# Machine-learning estimates for real and hypothetical materials (not simulated directly)

| crystal | symmetry | case | theory | remark | result |
|---|---|---|---|---|---|
| ZrAl9Si4Ni2W3 | P4mm | - | ML-r2SCAN | - | bulk modulus 162 GPa |
| LaMgPS (01-12) surface | R3m | from the bulk band edges | ML-HSE06 | - | ionization potential 4.70 eV |
| crystalline Ti3HfN4 on amorphous Al2O3 | - | - | ML-r2SCAN | a learned potential made the glass; this method failed a lab check | EWF 3.27 eV |
| AsPdSc | P-62m | - | ML-r2SCAN | - | predicted band gap 0.00 eV |
| Ba2OSe | P4/nmm | (001) surface | ML-r2SCAN | - | ionization potential 3.94 eV |
| YFeZn2 | C2 | - | ML-r2SCAN | - | plasma energy 2.64 eV |
| MgN2Zr (10-14) surface | R-3m | - | ML-r²SCAN+rVV10 | - | ionization potential 4.24 eV |
| F6NiRb2Sr | Fm-3m | - | ML-r²SCAN+U | - | hole mass 18.4 m0 |
| zinc blende-type BN(110) with a CuAu(101) overlayer | - | - | ML-r²SCAN+rVV10 with HSE06 band edges | - | electron injection barrier 2.66 eV |
| Cs2Se | Fm-3m | H(Se) | ML-r²SCAN+rVV10 with HSE06 band edges | further charges may be stable | ε(0/-1) − E_v 2.70 eV |
| Li4Be3O5 | R-3m | (10-11) surface, from the bulk band edges | ML-r2SCAN | - | ionization potential 5.01 eV |
| Co2NbS3 | P2_1/m | - | ML-r²SCAN+rVV10 | - | plasma energy 0.84 eV |